Output of a DFT surrogate for possibly hypothetical materials (not simulated directly)

Compound  Space group  Method  Spin polarisation of current [%]
Au2BCo2Y  P4/mmm, #123  ML-r2SCAN  30
HfZr3Fe6Rh2  P63/mmc  ML-r2SCAN  20
YRu2Al2  I4/mmm  ML-r2SCAN  10
La2Fe3Sn  P63/mmc  ML-r2SCAN  26
Al3Co8Nb  P3m1, #156  ML-r2SCAN  36
CoPtSb6  C2/m  ML-r2SCAN+rVV10  41
NiPtSn  P21/m  ML-r2SCAN  26
Ti4CuGa  P4/mcc  ML-r2SCAN  8
Ni3SiZn2  Cmmm, #65  ML-r2SCAN  22
Ba6IrNi  R-3, #148  ML-r2SCAN  -2
Co4CuHf5  P4/mmm, #123  ML-r2SCAN  40
Mg14Mn2NTi3W2  Amm2, #38  ML-r2SCAN  5